Calculated results with some random noise added

Within approximate HSE06, a defect pair of silicon replacing indium and sulfur replacing phosphorus in zinc-blende indium phosphide (No. 216) is found to have a (+/2+) double donor level above the valence band of 0.74 eV.

In on Hf's site next to Mg on Hf's site in monoclinic HfO2 (P21/c) was studied in approximate HSE06, where its (3−/−) transition level above the valence band equals 1.84 eV.